## RbEuMnO3 in Cmcm, #63
ML-hybrid DFT (HSE06) results
estimated band gap: 1.21 eV

## PtTe/1L-SnO contact
ML-r2SCAN+rVV10 with HSE06 band edges results
remark: this method failed a lab check
Schottky barrier to the conduction band: 2.38 eV

## 57.1SiO2·22.9La2O3·20Al2O3 glass
ML-hybrid DFT (HSE06) results
remark: a learned potential made the glass
estimated band gap Eg including band-tail states: 5.64 eV

## Ba6CN in P4mm
ML-DFT (PBEsol) results
compression modulus: 13.2 GPa

## Ni(001)/Mg-terminated KMgF3(001) (cubic perovskite structure)
ML-r2SCAN+rVV10 results
remark: this method failed a lab check
interface separation energy: 0.65 J m⁻²

## KNa3Mo4N8 in Pmm2, #25
ML-hybrid DFT (HSE06) results
estimated band gap: 0.00 eV

## interface of β-(InxGa1−x)2O3 (x = 0.125) with β-AlInxGa1−xO3 (x = 0.25) on a (−201) β-Al0.75In0.5Ga0.75O3 substrate
an ML model of a dielectric-dependent hybrid+SOC results
remark: this method failed a lab check
valence band lineup (first layer measured from the second layer): 0.18 eV

## Ga in P6_3/mmc, #194, dilute limit of Si doping
ML-DFT (r2SCAN) results
impurity solution energy relative to its pure element: 0.74 eV